These calculated values have been blurred a little, so none is exact

When a complex of Hf-site Sc and a Li interstitial in baddeleyite-type hafnia is calculated with approximate HSE06 hybrid DFT, the complex binding energy for neutral pair from neutral constituents (energy released on pairing) is 5.63 eV.